Surrogate-model predictions

We ran surrogate r²SCAN+rVV10 on rhombohedral TlErS2(0001) covered by tetragonal CuGaSe2(110) and found that its work of separation is 0.2 J/m².
We ran surrogate r²SCAN+rVV10 on α-B6O(01-12) covered by rhombohedral PrAlO3(01-12) and found that its work of separation is 2.7 J/m².
We ran surrogate r²SCAN+rVV10 on hexagonal K3Bi(0001) covered by cubic LuRh2(111) (remark: this method failed a lab check: work of separation) and found that its work of separation is 1.1 J/m².
We ran surrogate r²SCAN+rVV10 on hexagonal Mg(10-10) covered by TiSi2(001) [Cmcm] and found that its work of separation is 1.7 J/m².
We ran surrogate r²SCAN+rVV10 on monoclinic XeF4(10-2) covered by hexagonal Zr(0001) (remark: this method failed a lab check: work of separation) and found that its work of separation is 9.6 J/m².
We ran surrogate r²SCAN+rVV10 on tetragonal PrOI(001) covered by β′-NbRu(111) (remark: this method failed a lab check: work of separation) and found that its work of separation is 0.8 J/m².
When orthorhombic SrSn(111) covered by α-MoGe2(001) is calculated with surrogate r²SCAN+rVV10, the work of separation is 2 J/m².
We ran surrogate r²SCAN+rVV10 on tetragonal Ca4Sb2O(001) covered by hcp Er(10-11) (remark: this method failed a lab check: work of separation) and found that its work of separation is 1.2 J/m².
When I41/amd WB(112) on Pm-3m VTc(100) is calculated with surrogate r²SCAN+rVV10, the work of separation is 5.7 J/m².
We ran surrogate r²SCAN+rVV10 on tetragonal SnF4(001) covered by cubic PdCu3(100) (remark: this method failed a lab check: work of separation) and found that its work of separation is 0.5 J/m².
When orthorhombic TaVO5(100) covered by palmierite-type Sr3V2O8(01-12) is calculated with surrogate r²SCAN+rVV10, the work of separation is 0.2 J/m².
We ran surrogate r²SCAN+rVV10 on cubic HfPdSn(100) covered by tetragonal AuI(001) and found that its work of separation is 1 J/m².
When tetragonal Th2N2Te(101) covered by hexagonal MgTe(10-10) is calculated with surrogate r²SCAN+rVV10, the work of separation is 0.7 J/m².
We ran surrogate r²SCAN+rVV10 on tetragonal Ta2Ni(110) covered by cubic FeRh(100) and found that its work of separation is 4.8 J/m².
When NaTl-type LiGa(100) covered by cubic LaPd3(111) is calculated with surrogate r²SCAN+rVV10, the work of separation is 2 J/m².
We ran surrogate r²SCAN+rVV10 on Co(0001) on TiSi2(010) (C54 structure) (remark: this method has passed no lab check, and failed one on pairs that react) and found that its work of separation is 3.8 J/m².
We ran surrogate r²SCAN+rVV10 on cubic PbS(100) covered by hexagonal TiB2(10-12) (remark: this method failed a lab check: work of separation) and found that its work of separation is 2.5 J/m².
We ran surrogate r²SCAN+rVV10 on P4/nmm ZrSiSe(001) on I-42d AgGaTe2(110) (remark: this method failed a lab check: work of separation) and found that its work of separation is 0.2 J/m².
When cubic NaCl(110) covered by body-centered tetragonal In(110) is calculated with surrogate r²SCAN+rVV10 (remark: this method failed a lab check: work of separation), the work of separation is 0.3 J/m².
When cubic Ir(110) covered by hexagonal Pt2Si3(0001) is calculated with surrogate r²SCAN+rVV10, the work of separation is 4.6 J/m².
We ran surrogate r²SCAN+rVV10 on hexagonal MoTe2(0001) covered by orthorhombic Na2PtO2(001) and found that its work of separation is 0.4 J/m².
We ran surrogate r²SCAN+rVV10 on bcc Cr(100) covered by hexagonal Mo2GaC(10-12) and found that its work of separation is 4.1 J/m².
We ran surrogate r²SCAN+rVV10 on fcc Au(110) covered by tetragonal Hf5Te4(110) and found that its work of separation is 1.7 J/m².
We ran surrogate r²SCAN+rVV10 on Mn5Si3-type Y5Si3(10-10) covered by hexagonal Ho(0001) and found that its work of separation is 2.5 J/m².